Estimates for ideal, clean interfaces

- cubic NaBr (100) covered by tetragonal MnGa (001): ML-estimated r²SCAN+rVV10 (remark: this method failed a lab check: work of separation) work of separation 0.4 J m⁻²
- monoclinic Ni₃Sn₄ (100) covered by tetragonal Sn (100): ML-estimated r²SCAN+rVV10 work of separation 2.2 J m⁻²
- I41/a HfGeO4(112) on R-3m RbSmO2(0001): ML-estimated r²SCAN+rVV10 work of separation 0.7 J m⁻²
- tetragonal Cr₅B₃ (112) covered by orthorhombic ScSi (001): ML-estimated r²SCAN+rVV10 work of separation 3.3 J m⁻²
- cubic LaSe (100) covered by cubic HfMo₂ (100): ML-estimated r²SCAN+rVV10 work of separation 2 J m⁻²
- cubic ZrMo₂ (110) covered by hexagonal Nb₂GaC (101̄0): ML-estimated r²SCAN+rVV10 work of separation 3.5 J m⁻²
- rhombohedral NiS (112̄0) covered by cubic ScSb (100): ML-estimated r²SCAN+rVV10 work of separation 1.2 J m⁻²
- Fm-3m LaBi(100) on P6/mmm BaAg5(11-21): ML-estimated r²SCAN+rVV10 work of separation 1.1 J m⁻²
- cubic KH (110) covered by tetragonal BaHCl (001): ML-estimated r²SCAN+rVV10 work of separation 0.2 J m⁻²
- I4/mmm Pt2Si(101) on C2/m In2Ge2O7(010): ML-estimated r²SCAN+rVV10 (remark: this method failed a lab check: work of separation) work of separation 1.4 J m⁻²
- rhombohedral Ga₃PO₇ (112̄0) covered by hexagonal TaS₂ (0001): ML-estimated r²SCAN+rVV10 (remark: this method failed a lab check: work of separation) work of separation 0.6 J m⁻²
- Fm-3m Pt(110) on P21/m V2O5(001): ML-estimated r²SCAN+rVV10 (remark: this method failed a lab check: work of separation) work of separation 1 J m⁻²
- tetragonal WO₃ (001) covered by cubic MgAu (100): ML-estimated r²SCAN+rVV10 (remark: this method failed a lab check: work of separation) work of separation 1.6 J m⁻²
- hexagonal BeO (112̄0) covered by cubic LaMg₃ (111): ML-estimated r²SCAN+rVV10 (remark: this method failed a lab check: work of separation) work of separation 0.7 J m⁻²
- P6/mmm MgB2(0001) on Cmcm ScGe(001): ML-estimated r²SCAN+rVV10 work of separation 3.3 J m⁻²
- orthorhombic LaAsTe (001) covered by tetragonal Mg₂NF (001): ML-estimated r²SCAN+rVV10 work of separation 0.9 J m⁻²
- Cmcm ScSi(111) on Fm-3m TaN(100): ML-estimated r²SCAN+rVV10 work of separation 2.3 J m⁻²
- tetragonal GeO₂ (110) covered by cubic Co₂MnSn (110): ML-estimated r²SCAN+rVV10 (remark: this method failed a lab check: work of separation) work of separation 1.6 J m⁻²
- orthorhombic Bi₂TeO₅ (100) covered by cubic MgAg (110): ML-estimated r²SCAN+rVV10 (remark: this method failed a lab check: work of separation) work of separation 0.9 J m⁻²
- Pm-3m TbHg(110) on P63/mmc MgMoN2(10-10): ML-estimated r²SCAN+rVV10 (remark: this method failed a lab check: work of separation) work of separation 2.1 J m⁻²
- Pm-3n W(100) on P42/n Nb3Si(100): ML-estimated r²SCAN+rVV10 work of separation 5.8 J m⁻²
- Pt(111) on B-ended AlB2(0001) (aluminium diboride structure): ML-estimated r²SCAN+rVV10 (remark: this method has passed no lab check, and failed one on pairs that react) work of separation 3 J m⁻²
- Cmcm SrSn(010) on Pmc21 ScAlN2(010) [wurtzite (10-10)]: ML-estimated r²SCAN+rVV10 (remark: this method failed a lab check: work of separation) work of separation 1.6 J m⁻²
- cubic C (100) covered by cubic LaNi₂ (110): ML-estimated r²SCAN+rVV10 (remark: this method failed a lab check: work of separation) work of separation 3.7 J m⁻²
- cubic InTe (100) covered by cubic NdMg₂ (111): ML-estimated r²SCAN+rVV10 work of separation 1.8 J m⁻²
- Be(0001) on RuO2(101) (rutile structure): ML-estimated r²SCAN+rVV10 (remark: this method has passed no lab check, and failed one on pairs that react) work of separation 4.1 J m⁻²
- cubic ScPt₃ (110) covered by orthorhombic PdSi (111): ML-estimated r²SCAN+rVV10 work of separation 4.2 J m⁻²
- monoclinic SnNb₂O₆ (100) covered by TaN (112̄0) (P6̄m2): ML-estimated r²SCAN+rVV10 (remark: this method failed a lab check: work of separation) work of separation 2.4 J m⁻²
- rhombohedral KYS₂ (101̄4) covered by cubic InP (100): ML-estimated r²SCAN+rVV10 work of separation 0.8 J m⁻²
- tetragonal K₂HgO₂ (001) covered by rhombohedral BaTiO₃ (112̄0): ML-estimated r²SCAN+rVV10 work of separation 0.4 J m⁻²
- orthorhombic SrSn (010) covered by hexagonal Zn (0001): ML-estimated r²SCAN+rVV10 work of separation 1.2 J m⁻²
- Pm-3m TmMg(100) on P21/m HfSe3(001): ML-estimated r²SCAN+rVV10 (remark: this method failed a lab check: work of separation) work of separation 2.8 J m⁻²